According to ML-r²SCAN+rVV10, P42/nmc ZrO2(100) on Fm-3m Rb2TeCl6(111), fit 2 (remark: this method failed a lab check) has a work per unit area to separate the interface into two free surfaces of 0.47 J/m2.

According to ML-r²SCAN+rVV10, an antimony telluride (0001) (R$\bar{3}$m)/magnesium(0001) (P6$_{3}$/mmc) stack (remark: this method failed a lab check) has a work per unit area to separate the interface into two free surfaces of 0.62 J/m2.

According to ML-r²SCAN+rVV10, R-3m RbNdO2(0001) on P63/mmc Ta3AlC2(0001) (remark: this method failed a lab check) has a work per unit area to separate the interface into two free surfaces of 0.39 J/m2.

At the ML-r²SCAN+rVV10 level, P63/mmc InSe(0001) on I-42d ZnSnAs2(110), fit 2 (remark: this method failed a lab check) shows a work per unit area to separate the interface into two free surfaces of 0.23 J/m2.

According to ML-r²SCAN+rVV10, a lithium bromide (100) (Fm$\bar{3}$m)/MgAl$_{2}$C$_{2}$(10$\bar{1}$1) (P$\bar{3}$m1) stack (remark: this method failed a lab check) has a work per unit area to separate the interface into two free surfaces of 0.41 J/m2.

According to ML-r²SCAN+rVV10, a beryllium telluride (110) (F$\bar{4}$3m)/InGaAs$_{2}$(100) (P$\bar{4}$m2) [zincblende (110)] stack (remark: this method failed a lab check) has a work per unit area to separate the interface into two free surfaces of 1.13 J/m2.

According to ML-r²SCAN+rVV10, Pbca HfO2(001) on Fd-3m La2Hf2O7(110) (remark: this method failed a lab check) has a work per unit area to separate the interface into two free surfaces of 1.38 J/m2.

At the ML-r²SCAN+rVV10 level, a MgPd(110) (Pm$\bar{3}$m)/SmSF(001) (P4/nmm) stack (remark: this method failed a lab check) shows a work per unit area to separate the interface into two free surfaces of 1.07 J/m2.

According to ML-r²SCAN+rVV10, a boron arsenide (111)B (F$\bar{4}$3m)/Sr$_{2}$GeSe$_{4}$(010) (Ama2) stack (remark: this method failed a lab check) has a work per unit area to separate the interface into two free surfaces of 0.84 J/m2.

At the ML-r²SCAN+rVV10 level, a PdCoO$_{2}$(01$\bar{1}$2) (R$\bar{3}$m)/Ti$_{5}$Se$_{4}$(110) (I4/m) stack (remark: this method failed a lab check) shows a work per unit area to separate the interface into two free surfaces of 1.54 J/m2.

At the ML-r²SCAN+rVV10 level, a cadmium fluoride (110) (Fm$\bar{3}$m)/Ag$_{2}$BaS$_{2}$(0001) (P$\bar{3}$m1) stack (remark: this method failed a lab check) shows a work per unit area to separate the interface into two free surfaces of 0.78 J/m2.

According to ML-r²SCAN+rVV10, a Ga$_{2}$AsP(001) (P$\bar{4}$m2) [zincblende (100)]/indium(I) iodide (010) (Cmcm) stack (remark: this method failed a lab check) has a work per unit area to separate the interface into two free surfaces of 0.54 J/m2.

According to ML-r²SCAN+rVV10, a platinum diselenide (0001) (P$\bar{3}$m1)/cadmium sulfide (0001)A (P6$_{3}$mc) stack (remark: this method failed a lab check) has a work per unit area to separate the interface into two free surfaces of 0.39 J/m2.

According to ML-r²SCAN+rVV10, a selenium(10$\bar{1}$0) (P3$_{1}$21)/aluminum nitride (10$\bar{1}$0) (P6$_{3}$mc) stack (remark: this method failed a lab check) has a work per unit area to separate the interface into two free surfaces of 0.83 J/m2.

According to ML-r²SCAN+rVV10, a lanthanum aluminate (01$\bar{1}$2) (R$\bar{3}$c)/NiSi$_{3}$Sb$_{4}$(100) (I$\bar{4}$2m) stack (remark: this method failed a lab check) has a work per unit area to separate the interface into two free surfaces of 1.30 J/m2.

At the ML-r²SCAN+rVV10 level, a niobium iron antimonide (110) (F$\bar{4}$3m)/HfRu(100) (Pm$\bar{3}$m) stack (remark: this method failed a lab check) shows a work per unit area to separate the interface into two free surfaces of 4.08 J/m2.

At the ML-r²SCAN+rVV10 level, a lanthanum zirconate (110) (Fd$\bar{3}$m)/RbLuO$_{2}$(10$\bar{1}$4) (R$\bar{3}$m) stack (remark: this method failed a lab check) shows a work per unit area to separate the interface into two free surfaces of 1.00 J/m2.

According to ML-r²SCAN+rVV10, a gold(I) bromide (001) (P4$_{2}$/ncm)/copper indium diselenide (110) (I$\bar{4}$2d) stack (remark: this method failed a lab check) has a work per unit area to separate the interface into two free surfaces of 0.20 J/m2.

According to ML-r²SCAN+rVV10, a lanthanum indate (100) (Pnma)/copper gallium diselenide (101) (I$\bar{4}$2d) stack (remark: this method failed a lab check) has a work per unit area to separate the interface into two free surfaces of 0.94 J/m2.

According to ML-r²SCAN+rVV10, a calcium chloride (100) (Pnnm)/scandium phosphate (100) (I4$_{1}$/amd) stack (remark: this method failed a lab check) has a work per unit area to separate the interface into two free surfaces of 0.84 J/m2.

According to ML-r²SCAN+rVV10, R-3c NaNO3(0001) on Fm-3m PbS(100) (remark: this method failed a lab check) has a work per unit area to separate the interface into two free surfaces of 0.26 J/m2.

According to ML-r²SCAN+rVV10, a gallium antimonide (110) (F$\bar{4}$3m)/AuSn$_{4}$(010) (Ccce) stack (remark: this method failed a lab check) has a work per unit area to separate the interface into two free surfaces of 0.77 J/m2.

At the ML-r²SCAN+rVV10 level, Im-3m Cr(110) on P21/c Pb2O3(10-1) (remark: this method failed a lab check) shows a work per unit area to separate the interface into two free surfaces of 4.16 J/m2.

At the ML-r²SCAN+rVV10 level, a copper aluminum ditelluride (001) (I$\bar{4}$2d)/lanthanum dihydride (111) (Fm$\bar{3}$m) stack (remark: this method failed a lab check) shows a work per unit area to separate the interface into two free surfaces of 1.26 J/m2.